None of the values below was calculated or measured; each is a machine-learned estimate of what the named method would yield. Some random noise has been added.

Modelling one Cl atom in place of a host As atom paired with the Bi_As substitutional defect at nearest-neighbour distance in zinc-blende GaAs with ML-estimated HSE06, one finds that the pairing energy (isolated neutral defects minus neutral pair, positive if bound) is 0.25 eV.
For reference, the ML-estimated HSE06 defect-pair binding energy (all species neutral, positive for attraction) for the first-neighbour pair formed by O at a site normally held by Se and one Sb atom in place of a host W atom in bulk 2H-WSe2 is 0.5 eV.
Within the ML-estimated HSE06 approximation, the defect binding energy (pair and separate parts all uncharged, positive means bound) for the first-neighbour pair formed by one Sc atom in place of a host Ge atom and one vanadium atom in an interstitial position in GeO2 (P3121) takes the value 5.4 eV.
With exchange and correlation described by ML-estimated HSE06, the pair stabilization energy (energy saved by combining two neutral defects into a neutral complex) for Co at an interstitial site in the first coordination shell of Mo at an interstitial site in ZrO2 (P21/c) is 0.3 eV.
Here the binding energy for Nb at an interstitial site paired with the Ta_i defect at nearest-neighbour distance in CdTe (remark: all defects neutral) is given by ML-estimated HSE06 as 3.4 eV.
Q: What is the ML-estimated HSE06 defect-pair binding energy (all species neutral, positive for attraction) for a single Co atom replacing B and Sb at a site normally held by N side by side in cubic BN? A: 3.1 eV.
Applied to a complex of Fe on the Hf sublattice and an extra Au atom between lattice sites at nearest-neighbour separation in polar orthorhombic HfO2, ML-estimated HSE06 gives the binding energy (cost of moving the two defects far apart, all species neutral) as 2.87 eV.
Property: pair binding strength (energy by which the neutral pair lies below its separate neutral constituents); system: one vanadium atom in an interstitial position immediately neighbouring Li at a site normally held by In in bixbyite In2O3; ML-estimated HSE06 value: 7.1 eV.
